## Ba3Se2O9 in P63/mmc, (10-10)-oriented surface, from the bulk band edges
ML-DFT-r2SCAN results
E_vac − E_VBM: 5.18 eV

## Ga4Co3 in Amm2, neutral vacant Co site, Co-rich
ML-DFT-r2SCAN results
formation enthalpy: 0.37 eV

## film of TiB2(0001) on hexagonal ZnS(10-10) [4H polytype]
ML-r2SCAN+rVV10 results
remark: this method failed a lab check
work of separation per unit area: 2.55 J m-2

## a-Ge–Te–Se–S (31 at.% Ge, 28 at.% Te, 11 at.% Se and 30 at.% S)
ML-r2SCAN+rVV10 results
remark: a learned potential made the glass
E_form: -0.13 eV/atom

## CsRbGeSeS2 in C2/m
ML-r2SCAN+rVV10 results
hole effective mass: 2.32 mₑ

## GaSr2SbSe5 in Cmc21
ML-DFT-HSE06 results
predicted bandgap energy: 1.46 eV

## amorphous In49Sn43Zn8 oxide
ML-r2SCAN+rVV10 results
remark: a learned potential made the glass
E_form: -1.75 eV/atom

## GaBiTeO6 in P-31c
ML-DFT-HSE06 results
predicted bandgap energy: 3.58 eV

## amorphous ScTaO4 on SiGe3
ML-r2SCAN with hybrid band edges results
remark: a learned potential made the glass; this method failed a lab check
electron barrier height: 1.76 eV

## a-GeMgOx (Ge:Mg = 67:33)
ML-DFT-r2SCAN results
remark: a learned potential made the glass
E_form: -2.33 eV/atom

## amorphous Si37Al28Hf24Zr11 oxynitride with 50% N
ML-r2SCAN with HSE06's shift results
remark: a learned potential made the glass; this method failed a lab check
predicted Eg (Tauc): 3.79 eV

## SiAl/a-Al2O3 interface
ML-DFT-r2SCAN results
remark: a learned potential made the glass
unrelaxed work of adhesion: 1.95 J m-2

## GaCaLiAsS in R-3m
ML-DFT-HSE06 results
predicted bandgap energy: 1.48 eV

## Si2MoO6 in Pbcn
ML-DFT-r2SCAN results
formation energy: -2.60 eV/atom

## NiRhPtBiO6 in C2
ML-DFT-r2SCAN results
formation energy: -0.97 eV/atom

## Rb2BiMoO4(VO4) in Ibca, at 300 K
ML-DFT-r2SCAN results
isotopically pure κph: 0.67 W/(m K)

## Au(001) deposited on orthorhombic perovskite-type LaGaO3(120)
ML-r2SCAN+rVV10 results
remark: this method failed a lab check
interface separation energy: 0.90 J m-2

## Tm3RuZn2 in P4/mmm
ML-DFT-r2SCAN results
remark: 4f levels left out
predicted bandgap energy: 0.00 eV

## GaIn12Al2Sb in F222
ML-DFT-r2SCAN results
predicted bandgap energy: 0.00 eV

## Zn2Si2AsP3 in C2, Co-on-Si substitution
ML-r2SCAN with HSE06 band edges results
remark: further charges may be stable
(+1/0) donor level above the valence band: 0.40 eV

## ScNaCs2Cl6 in C2
ML-DFT-HSE06 results
predicted bandgap energy: 5.62 eV

## amorphous Si0.6Zr0.4O2 on monolayer WS2
ML-r2SCAN with hybrid band edges results
remark: a learned potential made the glass; this method failed a lab check
electron barrier height: 1.97 eV

## Al2SrSiO6 in C2/c, (021)-oriented surface
ML-DFT-r2SCAN results
E_vac − E_VBM: 6.46 eV

## Nb–Ga–Ge amorphous alloy (47 at.% Nb, 25 at.% Ga and 28 at.% Ge)
ML-DFT-r2SCAN results
remark: a learned potential made the glass
static relative permittivity: 18.0